Neural-network predictions for real and hypothetical materials (not simulated directly).

lutetium in contact with silicon(001) by ML-r2SCAN with HSE06 band edges (remark: this method failed a lab check) -> Schottky barrier Φn 0.05 eV
Y5Sn3 in contact with SiGe(110) by ML-r2SCAN with HSE06 band edges (remark: this method failed a lab check) -> Schottky barrier Φn 0.55 eV
ScRu in contact with AlGaN2(10-10) by ML-r2SCAN with HSE06 band edges (remark: this method failed a lab check) -> Schottky barrier Φn 1.70 eV
Ti4P3 in contact with indium phosphide (110) by ML-r2SCAN with HSE06 band edges (remark: this method failed a lab check) -> Schottky barrier Φn 0.30 eV
Y5Si3 in contact with zinc oxide (10-10) by ML-r2SCAN with HSE06 band edges (remark: this method failed a lab check) -> Schottky barrier Φn -0.26 eV
Nb3In in contact with H-terminated diamond(001) by ML-r2SCAN with HSE06 band edges (remark: this method failed a lab check) -> Schottky barrier Φn 4.91 eV
Zr3Ir in contact with diamond(001) by ML-r2SCAN with HSE06 band edges (remark: this method failed a lab check) -> Schottky barrier Φn 3.97 eV
Yb3Si5 in contact with gallium nitride (000-1) by ML-r2SCAN with HSE06 band edges (remark: this method failed a lab check) -> Schottky barrier Φn 0.59 eV